According to ML-r2SCAN, a-SiO₂/(P,Ga)Ox/a-HfO₂ (P:Ga = 75:25 in the interlayer) (remark: a learned potential made the glass; this method failed a lab check; the HfO2 is largely crystalline) has a threshold shift of -0.298 V. At the ML-r2SCAN level, Y3Au2Al7 (P2/m) shows a plasma frequency of 3.78 eV. At the ML-r²SCAN with HSE06's shift level, amorphous Cu59Ta29Al12 oxide (remark: a learned potential made the glass; this method failed a lab check) shows an estimated Tauc gap of 4.04 eV. According to ML-r2SCAN, MgSnTa₂ (P4/mmm, tetragonal) has a plasma frequency of 4.27 eV. At the ML-r2SCAN level, a film of crystalline NbTiC₂ on ZrO₂, with 7 O/nm² at the interface (remark: a learned potential made the glass; this method failed a lab check) shows an effective work function of 3.77 eV. According to ML-r2SCAN, Cu₄S₁₆Sn₇ (R3m, rhombohedral) has a shear modulus of 31.5 GPa. According to ML-r²SCAN+rVV10, amorphous Sb22Te78 (remark: a learned potential made the glass) has a formation energy of 0.06 eV/atom. According to ML-r2SCAN, a neutral Ni vacancy defect (VNi) in IrNiTaTe₂ (P6₃mc, hexagonal) (Ni-rich regime) has a formation energy of 1.18 eV. According to ML-r2SCAN, a (100)-oriented surface of Ga₂Gd₄O₉ (P2₁/c, monoclinic) has an ionization energy of 5.31 eV. According to ML-r2SCAN, Mg2NbO3N (Cmc21) has a hole mass of 2.14 m_e. According to ML-HSE06, an O vacancy defect (VO) in Ge₃O₈Pb₂ (C2/m, monoclinic) (remark: further charges may be stable) has a transition level above valence band (+1/0) of 2.02 eV. At the ML-r2SCAN level, the (010) surface of Ba5Ge2As6 (Pbam) shows a surface energy of 0.53 J/m².